These calculated values have been blurred a little, so none is exact

Ru_i migration in cubic carborundum (SiC) (F-43m, #216) (3C, doubly positive) was studied in approximate HSE06 hybrid DFT, where its migration barrier (in all three dimensions) equals 3.65 eV. Within approximate HSE06 hybrid DFT, a Li interstitial defect neighboring a S dopant on an O site (Li_i–S_O) in α-quartz silicon(IV) oxide (remark: S_O–Li_i(+1) is lower with its parts further apart; the host may rearrange around S_O–Li_i(-1)) is found to have a transition level above valence band (+1/-1) of 5.96 eV. Within approximate HSE06 hybrid DFT, In on Hf's site next to Y on Hf's site in monoclinic HfO2 (P21/c) (remark: the host may rearrange around In_Hf–Y_Hf(0)) is found to have a transition level below conduction band (0/-2) of 4.67 eV. Within approximate HSE06 hybrid DFT, Y on Al's site next to interstitial O in α-Al2O3 (R-3c) is found to have a transition level above valence band (+2/+1) of 0.08 eV. Within approximate HSE06 hybrid DFT, Cd on Ga's site next to S on N's site in wurtzite GaN (P63mc) is found to have a binding energy (positive if they attract) (between neutral defects) of 3.21 eV.